Neural-network predictions for real and hypothetical materials (not calculations).

Calculations on Pb0.5Ca0.5HfO3/KNbO3, strained to LaGa0.25Sc0.75O3 (001) with an ML model of a dielectric-dependent hybrid with spin–orbit coupling (remark: this method failed a lab check) yield a VBO (Ca0.5Pb0.5HfO3 relative to KNbO3) of 0.88 eV.
With an ML model of a dielectric-dependent hybrid with spin–orbit coupling, we obtain for PbSnO3/CaSnO3, strained to Ba0.5Pb0.5Sn0.5Ti0.5O3 (001) (remark: this method failed a lab check) a VBO (PbSnO3 relative to CaSnO3) of 1.20 eV.
Calculations on AgNbO3/Ba0.5Ca0.5Hf0.75Ge0.25O3, strained to Ba0.5Ca0.5Hf0.25Sn0.75O3 (001) with an ML model of a dielectric-dependent hybrid with spin–orbit coupling (remark: this method failed a lab check) yield a VBO (AgNbO3 relative to Ba0.5Ca0.5Hf0.75Ge0.25O3) of 1.11 eV.
With an ML model of a dielectric-dependent hybrid with spin–orbit coupling, we obtain for Sr0.5Pb0.5Zr0.5Hf0.5O3/CaSn0.25Zr0.75O3, strained to Sr0.5Pb0.5SnO3 (001) (remark: this method failed a lab check) a VBO (Sr0.5Pb0.5Zr0.5Hf0.5O3 relative to CaZr0.75Sn0.25O3) of 1.26 eV.
Calculations on SrHfO3/BaSn0.75Zr0.25O3, strained to LaAlO3 (001) with an ML model of a dielectric-dependent hybrid with spin–orbit coupling (remark: this method failed a lab check) yield a VBO (SrHfO3 relative to BaZr0.25Sn0.75O3) of 0.25 eV.
Calculations on β-Ga0.5Al1.5O3/β-Ga1.25Al0.75O3, strained to β-Al1.5In0.5O3 (−201) with an ML model of a dielectric-dependent hybrid with spin–orbit coupling (remark: this method failed a lab check) yield a VBO (β-Al1.5Ga0.5O3 relative to β-Al0.75Ga1.25O3) of -0.26 eV.
With an ML model of a dielectric-dependent hybrid with spin–orbit coupling, we obtain for β-Ga0.75Al1.25O3/β-Ga1.5Al0.5O3, strained to β-AlIn0.25Ga0.75O3 (−201) (remark: this method failed a lab check) a VBO (β-Al1.25Ga0.75O3 relative to β-Al0.5Ga1.5O3) of -0.25 eV.
Calculations on SrGe0.25Ti0.75O3/GaLuO3, strained to KTa0.5Nb0.5O3 (001) with an ML model of a dielectric-dependent hybrid with spin–orbit coupling (remark: this method failed a lab check) yield a VBO (SrTi0.75Ge0.25O3 relative to GaLuO3) of 0.05 eV.
With an ML model of a dielectric-dependent hybrid with spin–orbit coupling, we obtain for β-Ga0.75Al1.25O3/β-Al0.25In0.5Ga1.25O3, strained to β-Ga2O3 (−201) (remark: this method failed a lab check) a VBO (β-Al1.25Ga0.75O3 relative to β-Al0.25In0.5Ga1.25O3) of -0.63 eV.
With an ML model of a dielectric-dependent hybrid with spin–orbit coupling, we obtain for Ag0.5K0.5TaO3/BaSnO3, strained to BaHf0.25Ti0.75O3 (001) (remark: this method failed a lab check) a VBO (K0.5Ag0.5TaO3 relative to BaSnO3) of 0.63 eV.
Calculations on KSb0.5Ta0.5O3/YLuO3, strained to AgSbO3 (001) with an ML model of a dielectric-dependent hybrid with spin–orbit coupling (remark: this method failed a lab check) yield a VBO (KTa0.5Sb0.5O3 relative to YLuO3) of -0.96 eV.
Calculations on Ca0.5Sr0.5TiO3/Ag0.5K0.5SbO3, strained to La0.5Bi0.5ScO3 (001) with an ML model of a dielectric-dependent hybrid with spin–orbit coupling (remark: this method failed a lab check) yield a VBO (Sr0.5Ca0.5TiO3 relative to K0.5Ag0.5SbO3) of -0.19 eV.
Calculations on BaTiO3/K0.5Ag0.5TaO3 on CaTiO3(001) with an ML model of a dielectric-dependent hybrid with spin–orbit coupling (remark: this method failed a lab check) yield a VBO (BaTiO3 relative to K0.5Ag0.5TaO3) of -0.07 eV.
Calculations on Pb0.5Sr0.5SnO3/KSbO3, strained to KTaO3 (001) with an ML model of a dielectric-dependent hybrid with spin–orbit coupling (remark: this method failed a lab check) yield a VBO (Sr0.5Pb0.5SnO3 relative to KSbO3) of 0.88 eV.
With an ML model of a dielectric-dependent hybrid with spin–orbit coupling, we obtain for β-Ga1.5In0.5O3/β-AlGa0.5In0.5O3, strained to β-AlIn0.5Ga0.5O3 (001) (remark: this method failed a lab check) a VBO (β-In0.5Ga1.5O3 relative to β-AlIn0.5Ga0.5O3) of 0.13 eV.
Calculations on SrSnO3/La0.5Y0.5Al0.25Sc0.75O3, strained to Ba0.5Pb0.5Zr0.5Ge0.5O3 (001) with an ML model of a dielectric-dependent hybrid with spin–orbit coupling (remark: this method failed a lab check) yield a VBO (SrSnO3 relative to La0.5Y0.5Al0.25Sc0.75O3) of -0.74 eV.